A fitted model's guesses (not first-principles results):

Calculations on tin(IV) sulfite [P21/c] with ML-r²SCAN yield a static relative permittivity of 7.5.
With ML-r2SCAN+U, with HSE06's ε∞, we obtain for MoO4P [Cmcm] a static relative permittivity of 6.9.
Calculations on Ga2O5Si [Pnnm] with ML-r²SCAN yield a static relative permittivity of 8.3.
Calculations on kesterite-type copper zinc germanium selenide with ML-r²SCAN yield a static relative permittivity of 13.7.
Calculations on Rb2RhO4 [C2/m] with ML-r²SCAN yield a static relative permittivity of 7.8.
With ML-HSE06, we obtain for yttrium titanium tantalate [P212121] a static relative permittivity of 32.5.
Calculations on H9MgNaRh2 [R-3c] with ML-r²SCAN yield a static relative permittivity of 10.4.
Calculations on Ga3Sb4Sc [P-43m] with ML-HSEsol yield a static relative permittivity of 14.7.
Calculations on Ba5N6Si2 [C2/m] with ML-r²SCAN yield a static relative permittivity of 24.6.
Calculations on Dy2O12Te3 [Pbcn] with ML-HSE06 yield a static relative permittivity of 8.3.
Calculations on MgO4Sr3 [Pnnm] with ML-PBEsol+U yield a static relative permittivity of 16.3.
Calculations on rubidium hexafluorozirconate [P-3m1] with ML-r²SCAN yield a static relative permittivity of 7.8.
With ML-r2SCAN+U and HSE06, we obtain for potassium nickel trifluoride [Pm-3m] a static relative permittivity of 6.02.
Calculations on Al2B28Y [P1] with ML-r²SCAN yield a static relative permittivity of 17.1.
With ML-r2SCAN and r2SCAN+rVV10, we obtain for TlCaCl3 [P63/mmc] a static relative permittivity of 14.3.
With ML-r²SCAN, we obtain for AlMgSe4Zn2 [I-42m] a static relative permittivity of 9.0.
Calculations on CaS2Se2Y2 [P2/m] with ML-r2SCAN and r2SCAN+rVV10 yield a static relative permittivity of 12.7.
With ML-r2SCAN and r2SCAN+rVV10, we obtain for AlNaSe2 [I4/mcm] a static relative permittivity of 13.0.
Calculations on GeO6SbTl [P312] with ML-PBE0 yield a static relative permittivity of 13.0.
With ML-r2SCANh, we obtain for AlAs4Cu [P41] a static relative permittivity of 12.8.
With ML-PBEsol+U, we obtain for chromia [P1] a static relative permittivity of 12.4.
With ML-r²SCAN, we obtain for SrP2 [P21/c] a static relative permittivity of 15.7.
With ML-r²SCAN, we obtain for Sc2Cr3Cd2SiO16 [Fddd] a static relative permittivity of 14.1.
Calculations on BaO7Sr2 [C2] with ML-r²SCAN yield a static relative permittivity of 11.3.